# Properties predicted by machine learning for real and hypothetical materials (not first-principles results)

According to ML-r2SCAN, a neutral Hf vacancy in HfO2 in Pbca (Hf-rich) has a formation energy before geometry optimization of 19.2 eV.
According to ML-r2SCAN, Vac_As^0 in As3Cu2Ir5 in No. 123 (under arsenic-rich conditions) has a formation energy before geometry optimization of 2.30 eV.
At the ML-r2SCAN level, Vac_Sc^0 in Ir3Sc in No. 221 (under scandium-rich conditions) shows a formation energy before geometry optimization of 5.4 eV.
At the ML-r2SCAN+rVV10 level, a neutral Rh vacancy in Sr4Ti3Sb2As6Rh in P-1 (Rh-rich) shows a formation energy before geometry optimization of 1.90 eV.